Machine-learning estimates, not calculations

Q: What does surrogate r²SCAN+rVV10 give for Zr₂Si(101)/CuAl(112̄)?
A: The work of separation is 3.52 J/m².

Q: What does surrogate r²SCAN+rVV10 give for P63/mmc NiSb(10-11) on P42/nmc Nb4O5(100)?
A: The work of separation is 3 J/m².

Task: estimate the surrogate r²SCAN+rVV10 result for CoSn₂(110)/RbLuS₂(101̄4) (remark: this method failed a lab check: work of separation).
Answer: work of separation 0.61 J/m²

Q: What does surrogate r²SCAN+rVV10 give for PtP₂(100)/MgMoN₂(101̄2)?
A: The work of separation is 2.12 J/m².